Machine-learning estimates, not calculations

surrogate r²SCAN+rVV10 run on cubic ScSb(100)/cubic GaSb(100) interface (remark: this method failed a lab check: work of separation) finished: work per unit area to separate the interface into two free surfaces = 1.27 J m-2